Machine-learning estimates (not first-principles results):

Calculations on Sr2CuHfS5 [No. 36] with ML-DFT-r2SCAN yield a plasma frequency of 1.55 eV. Calculations on NaNbSn6Te11 [No. 164] with ML-r2SCAN+rVV10 yield a plasma frequency of 1.82 eV. Calculations on SrRh2Ge4 [No. 63] with ML-DFT-r2SCAN yield a plasma frequency of 3.50 eV. Calculations on Mn6V3Ga5Fe4W2 [P4/nmm] with ML-DFT-r2SCAN yield a plasma frequency of 2.58 eV.